{"compound": "Rh", "space_group": "Fm-3m", "system": "dilute Ru solute", "method": "ML-DFT-r2SCAN", "heat of solution from its element [eV]": 0.11}